A fitted model's guesses for possibly hypothetical materials:

At the ML-r²SCAN+rVV10 level, rhombohedral BiI3(0001)/cubic Co(111) (remark: this method failed a lab check) shows an ideal work of separation of 1.0 J/m2. At the ML-r²SCAN+rVV10 level, P-3m1 La2O2S(01-11) on I-42d MgSiAs2(110) (remark: this method failed a lab check) shows an ideal work of separation of 0.9 J/m2. At the ML-r²SCAN+rVV10 level, orthorhombic Bi2Al4O9(001)/cubic HgF2(111), fit 3 (remark: this method failed a lab check) shows an ideal work of separation of 0.7 J/m2. At the ML-r²SCAN+rVV10 level, Pnma MgB4(100) on P-3m1 Ni2In3(0001) (remark: this method failed a lab check) shows an ideal work of separation of 1.7 J/m2.